Estimated by a model fitted to DFT

Calculations on a complex of an Y_Ga substitution and a Be_i interstitial in wurtzite GaN in P63mc with ML-estimated HSE06 yield a complex binding energy for total charge +2 of 0.37 eV. With ML-predicted HSE06, we obtain for a complex of a Fe atom occupying an Al site and Zr replacing an Al atom in α-Al2O3 in R-3c an energy lowering upon pairing, Fe_Al(0) + Zr_Al(+1) → Fe_Al–Zr_Al(+1) of 0.19 eV. With ML-HSE06, we obtain for a single Co interstitial and a single O interstitial side by side in silicon a binding energy of the 0 complex of 0.39 eV. Calculations on Al occupying one Si site with a single Ni interstitial as its nearest neighbour in 3C-SiC with surrogate HSE06 yield a binding energy (positive if they attract) (between neutral defects) of 1.56 eV. Calculations on Mo on Hf's site next to Sn on Hf's site in HfO2 in Pca21 with ML-estimated HSE06 yield a defect-pair binding energy for Mo_Hf(-2) + Sn_Hf(-2) → Mo_Hf–Sn_Hf(-4) of -0.32 eV. Calculations on C on the O site paired with a Cu_i interstitial in cubic Sc2O3 in Ia-3 with surrogate HSE06 yield a fixed-charge binding energy for C_O(+2) + Cu_i(+1) → C_O–Cu_i(+3) of 0.46 eV. With ML-predicted HSE06, we obtain for substitutional F on the Sb sublattice paired with a Sb_i interstitial in zinc-blende GaSb in F-43m a binding energy of the neutral pair of 1.54 eV. Calculations on a vacancy on the O site beside Be substituting for Sn in litharge-type SnO with estimated HSE06 yield a binding energy (positive if they attract) (Be_Sn(0) + v_O(+1) → Be_Sn–v_O(+1)) of 0.82 eV. Calculations on the Al_Si-O_Si complex in alpha-quartz SiO2 with ML-estimated HSE06 yield a complex binding energy, Al_Si(0) + O_Si(+1) → Al_Si–O_Si(+1) of 1.87 eV. Calculations on the Cl_O-Zn_Y complex in bixbyite Y2O3 with ML-predicted HSE06 yield a complex binding energy for total charge +4 of 1.48 eV. With estimated HSE06, we obtain for a complex of a single Y atom replacing Ga and B occupying one Ga site at nearest-neighbour separation in monoclinic Ga2O3 a binding energy (positive if they attract) (Fermi level at the conduction band's bottom) of 0.37 eV. Calculations on Mg on the Zr sublattice and Sc occupying one Zr site side by side in zircon, ZrSiO4 with estimated HSE06 yield a complex binding energy for total charge 0 of 0.66 eV. Calculations on Mg on the Ge site next to a Co_i interstitial in rutile GeO2 with surrogate HSE06 yield a binding energy (positive if they attract) (between neutral defects) of 6.47 eV. With ML-predicted HSE06, we obtain for a nearest-neighbor pair of a missing Ge atom and a Ni_Ge substitution in diamond-cubic Ge a binding energy for all-neutral constituents of 1.04 eV. With estimated HSE06, we obtain for Ca on the Zr site next to a W atom occupying a Zr site in monoclinic ZrO2 a binding energy (positive if they attract) (Ca_Zr(0) + W_Zr(+2) → Ca_Zr–W_Zr(+2)) of 0.34 eV. With estimated HSE06, we obtain for a nearest-neighbor pair of a N interstitial and Si in place of one W atom in 2H-WS2 in P63/mmc a binding energy for Si_W(-1) + N_i(+1) → Si_W–N_i(0) of 1.55 eV.